Learned estimates of DFT results for possibly hypothetical materials

formula  theory  remark  work of separation W_sep without relaxation [J m⁻²]
TiIr on amorphous SiO2  ML-DFT-r2SCAN  a learned potential made the glass  2.08
Cd3Zr on amorphous HfO2  ML-DFT-r2SCAN  a learned potential made the glass  1.34
Hf₃Y/amorphous HfSiO₄ interface  ML-DFT-r2SCAN  a learned potential made the glass  2.85
Zr₃Nb/amorphous ZrO₂ interface  ML-DFT-r2SCAN  a learned potential made the glass  4.14
SnV/amorphous HfO₂ interface  ML-DFT-r2SCAN  a learned potential made the glass  0.70
largely disordered Al₃Ir/amorphous Al₂O₃ interface  ML-DFT-r2SCAN  a learned potential made the glass  2.31
WCu on amorphous Al2O3 with 2 O/nm² between them  ML-DFT-r2SCAN  a learned potential made the glass  1.92
Nb3Pd on amorphous SiO2  ML-DFT-r2SCAN  a learned potential made the glass  1.47
largely disordered Be₃Ni/amorphous SiO₂ interface  ML-DFT-r2SCAN  a learned potential made the glass  2.19
crystalline Pd₃Cu/amorphous HfO₂ interface, with 4.5 O/nm² at the interface  ML-DFT-r2SCAN  a learned potential made the glass  2.04
largely disordered Ni₃Sr/amorphous SiO₂ interface  ML-DFT-r2SCAN  a learned potential made the glass  2.34
crystalline Sc on amorphous ZrO2  ML-DFT-r2SCAN  a learned potential made the glass  5.22
Zr₃Cu/amorphous SiO₂ interface  ML-DFT-r2SCAN  a learned potential made the glass  2.68
BaLa/amorphous HfO₂ interface, with 2 O/nm² at the interface  ML-DFT-r2SCAN  a learned potential made the glass  2.90
TiFe on amorphous HfO2  ML-DFT-r2SCAN  a learned potential made the glass  3.56
TcNi/amorphous ZrO₂ interface  ML-DFT-r2SCAN  a learned potential made the glass  2.28
BeTi on amorphous HfO2  ML-DFT-r2SCAN  a learned potential made the glass  3.90
Au₃Y/amorphous SiO₂ interface  ML-DFT-r2SCAN  a learned potential made the glass  0.90
Zr₃Ag/amorphous HfO₂ interface  ML-DFT-r2SCAN  a learned potential made the glass  3.06
crystalline MoTaZn2 on amorphous ZrO2  ML-DFT-r2SCAN  a learned potential made the glass  2.51
NbIr/amorphous ZrO₂ interface  ML-DFT-r2SCAN  a learned potential made the glass  3.50
crystalline Be₃Zr/amorphous HfO₂ interface  ML-DFT-r2SCAN  a learned potential made the glass  3.51
V₃Lu/amorphous SiO₂ interface  ML-DFT-r2SCAN  a learned potential made the glass  2.70
largely disordered IrLu on amorphous ZrO2 with 2 O/nm² between them  ML-DFT-r2SCAN  a learned potential made the glass  4.92